Estimated by a model fitted to DFT

At the ML-r²SCAN+rVV10 level, a Sr(0001) [P63/mmc]/Nb3Te(110) [Pm-3n] stack shows an interface separation energy of 1.81 J/m².